All values below are estimates from a machine-learned model of what the named method would give, not calculations or measurements. Some random noise has been added.

The ML-hybrid DFT (HSE06) functional places the pair binding energy for neutral pair from neutral constituents (positive = bound) for the Au–Ca complex (Au_i–Ca_Zn) in InGaZnO4 (P2/m, atomically ordered alloy) at 0.0 eV.
Within ML-hybrid DFT (HSE06), the binding energy E_b (neutral defects, positive if bound) for a B–Ru defect pair (B_{i}–Ru_{i}) in 4H-SiC comes to 2.0 eV.
For the pairing energy (positive means attraction) for neutral pair from neutral constituents of the P-Cu pair (P_O–Cu_i) in ferroelectric orthorhombic hafnia, ML-hybrid DFT (HSE06) yields 4.14 eV.
We consider a Nb atom occupying an Al lattice site neighboring an interstitial vanadium atom in 2H-aluminium nitride, for which the ML-hybrid DFT (HSE06) binding energy (positive if they attract) (between neutral defects) is 1.31 eV.
For reference, the ML-hybrid DFT (HSE06) defect binding energy (pair and separate parts all uncharged, positive means bound) for a pair of adjacent defects in ML MoS2 comprising one O atom in place of a host S atom and Sn occupying one Mo site is about 0.2 eV.
The ML-hybrid DFT (HSE06) data give the binding energy (positive if they attract) (between neutral defects) for an Al–Ti defect pair (Alᵢ–Ti_Sn) in α-SnO (P4/nmm) as 0.09 eV.
Going by ML-hybrid DFT (HSE06), the binding energy of the complex (neutral pair from neutral constituents, isolated defects minus complex) for a pair made of cobalt incorporated on the strontium sublattice and the strontium vacancy in tetragonal strontium titanium oxide should be about 2.4 eV.
Evaluating the binding energy (positive if they attract) (between neutral defects) for the complex formed by a Sr-for-Zn substitution and interstitial Al (Sr_Zn–Al_i) in ZnTe (zinc telluride) (F-43m) with ML-hybrid DFT (HSE06) gives 0.8 eV.
The ML-hybrid DFT (HSE06) pair binding energy for neutral pair from neutral constituents (energy cost of separating the pair) for the complex formed by interstitial Na and Mg incorporated on the Hf sublattice (Na(i)–Mg(Hf)) in monoclinic HfO2 (P21/c) is 5.65 eV.
For the vacancy–barium complex (Vac_O–Ba_Sn) in α-SnO (No. 129), we find the ML-hybrid DFT (HSE06) binding energy (neutral pair from neutral constituents, energy released on pairing) to be 1.34 eV.
With the ML-hybrid DFT (HSE06) functional, the binding energy (positive if they attract) (between neutral defects) for a complex of a phosphorus-for-oxygen substitution and a carbon interstitial (P_O–C_i) in rhombohedral LaAlO3 (R-3c, rhombohedral) works out to 1.9 eV.
With exchange and correlation described by ML-hybrid DFT (HSE06), the binding energy (positive if they attract) (between neutral defects) for W_Zr–Cu_Zr in zircon-type ZrSiO4 is about 2.9 eV.
The entry for a vacancy of Si next to interstitial Au in α-quartz SiO2 (P3221) records the ML-hybrid DFT (HSE06) binding energy (positive if they attract) (between neutral defects) as 5.7 eV.
The ML-hybrid DFT (HSE06) result for the binding energy of the complex for neutral defects (positive if bound) of a pair made of a Na-for-Zr substitution and a Si monovacancy (Na(Zr)–V(Si)) in zircon-type ZrSiO₄ is 4.9 eV.
Modelling the vacancy-Cd pair (V_F–Cd_Ca) in fluorite CaF2 with ML-hybrid DFT (HSE06), one finds that the binding energy Eb (> 0 is attractive) for neutral defects is 0.38 eV.
In this work, the binding energy (positive if they attract) (between neutral defects) for the Ru-Ru pair (Ru_{Al}–Ru_{i}) in theta-Al2O3 at the ML-hybrid DFT (HSE06) level is 1.4 eV.
The ML-hybrid DFT (HSE06) result for the pairing energy (energy released on pairing) for neutral pair from neutral constituents of a Sb-on-Cu substitution neighboring a P-on-O substitution (Sb_Cu–P_O) in cuprite (Cu2O) is 1.6 eV.
For the (Li_{Ti} + Hf_{Ti}) complex in rutile titanium dioxide, the ML-hybrid DFT (HSE06) binding energy for neutral pair from neutral constituents (energy released on pairing) is 0.37 eV.
